An isolated W solute atom in zinc (#194) was studied in ML-r2SCAN+rVV10, where its E_sol relative to the pure solute element equals 2.3 eV. Al1 B8 Hf1 Ti2 (#191) was studied in ML-r2SCAN meta-GGA, where its shear modulus equals 199 GPa. A neutral In vacancy in Cu3In (P63/mmc) (In-rich) was studied in ML-r2SCAN meta-GGA, where its E_form equals 1.3 eV. Within ML-r2SCAN+rVV10 with HSE06 band edges, the NiAl(110)/monolayer GaSe junction (remark: this method failed a lab check) is found to have a Schottky barrier height for electrons of 1.0 eV.